Estimated by a model fitted to DFT

β-Si3N4 (P63/m), O-on-N substitution adjacent to substitutional In on the Si site by surrogate HSE06 => E_B (neutral) 5.13 eV
zinc-blende ZnS, As on the S sublattice next to a single Ta atom replacing Zn by ML-estimated HSE06 => equilibrium binding energy at the valence band's top -0.02 eV
Si2N2O (Cmc21), Ta migration by the interstitial mechanism, orthorhombic, charge +1 by surrogate r2SCAN => energy barrier for diffusion (excluding formation) 0.88 eV
LaAlO3 (R-3c), Fe atom at an interstitial site carrying total charge +1, rhombohedral by ML-predicted HSE06 => migration enthalpy 1.79 eV
α-quartz SiO2 (P3221), Sc-on-Si substitution in the first coordination shell of substitutional Al on the Si site by ML-estimated HSE06 => pair binding energy (Al_Si(0) + Sc_Si(+1) → Al_Si–Sc_Si(+1)) 0.95 eV
MgO (Fm-3m), antimony on the magnesium site paired with an yttrium atom occupying a magnesium site by ML-predicted HSE06 => binding energy (positive if they attract) (Fermi level at the conduction band's bottom) 1.03 eV
monoclinic HfO2, nearest-neighbor pair of a N interstitial and a Be interstitial by ML-HSE06 => binding energy (Fermi level at the host's own trapped hole's level) -0.83 eV
silicon, Ag_Si-Cl_i complex by ML-predicted HSE06 => neutral binding energy 1.56 eV
wurtzite GaN, C at an interstitial site in the first coordination shell of the Ga monovacancy by surrogate HSE06 (remark: shallow levels aren't counted) => +2/+1 level, VBM-referenced 0.38 eV
zinc-blende CdTe, missing tellurium atom next to a Li_i interstitial by surrogate HSE06 (remark: shallow levels aren't counted) => transition level above valence band (+3/+1) 0.67 eV
4H-SiC (P63mc), Cl on Si's site next to interstitial C by ML-predicted HSE06 => binding energy associated with Cl_Si(+1) + C_i(+1) → Cl_Si–C_i(+2) 2.54 eV
anatase TiO2 (I41/amd), nearest-neighbor pair of interstitial H and Mn replacing a Ti atom by ML-HSE06 => binding energy when E_F lies at the conduction band's bottom 0.22 eV
GeO2, interstitial In [+1], rutile by estimated r2SCAN => activation energy for migration 0.71 eV
HfSiO4 (I41/amd), P on the Hf sublattice in the first coordination shell of substitutional Cd on the Hf site by ML-predicted HSE06 => complex binding energy with E_F at the conduction band's bottom -1.45 eV
monoclinic ZrO2, nearest-neighbor pair of an extra, interstitial O atom and a Li interstitial by ML-HSE06 => energy released by the reaction Li_i(+1) + O_i(+1) → Li_i–O_i(+2) -0.03 eV
HfZrO4 (Pc), As substituting for O immediately neighbouring a single Be atom replacing Hf, an ordered alloy by ML-HSE06 => binding energy (positive if they attract) (As_O(+1) + Be_Hf(-2) → As_O–Be_Hf(-1)) 2.01 eV
wurtzite AlN, S on N's site next to interstitial Al by ML-HSE06 (remark: shallow levels aren't counted) => distance of the +2/+1 level below the conduction band 1.31 eV
h-BN (P63/mmc), V_B-K_i complex by ML-estimated HSE06 => energy lowering upon pairing, v_B(-2) + K_i(+1) → v_B–K_i(-1) 5.18 eV
c-In2O3, nearest-neighbor pair of an extra, interstitial chromium atom and a copper atom occupying an indium site by ML-HSE06 => binding energy evaluated at mid-gap 3.03 eV
LiTaO3, Ni(i) with charge +3, rhombohedral by ML-estimated r2SCAN => migration barrier 2.09 eV
wurtzite ZnO, nearest-neighbor pair of Ta in place of one Zn atom and Ag replacing a Zn atom by ML-HSE06 => fixed-charge binding energy for Ag_Zn(-1) + Ta_Zn(+3) → Ag_Zn–Ta_Zn(+2) 1.5 eV
bulk 2H-MoS2, Ca_Mo-C_i pair by surrogate HSE06 => Fermi-level-dependent binding energy at the valence band's top 1.77 eV
Ge (Fd-3m), migration of interstitial gold, diamond-cubic, charge +1 by ML-estimated r2SCAN => activation energy for migration 0.18 eV
hexagonal La2O3, indium substituting for lanthanum beside hafnium at a lanthanum site by surrogate HSE06 => energy released by the reaction Hf_La(0) + In_La(-2) → Hf_La–In_La(-2) 0.4 eV